Estimates for ideal, clean interfaces

With surrogate r²SCAN+rVV10, we obtain for the silver(001)–strontium oxide (110) (rock salt structure) interface (remark: this method failed a lab check: a work of adhesion's change between two substrates) a work of separation of 1 J m-2.

With surrogate r²SCAN+rVV10, we obtain for P63/mmc Ti(0001) on R3m GeTe(11-20) (remark: this method failed a lab check: work of separation) a work of separation of 2.7 J m-2.